Surrogate-model predictions

We ran ML-estimated r²SCAN+rVV10 on cubic AuZn(110) with an orthorhombic ScGe(111) overlayer and found that its work of separation is 2.05 J/m².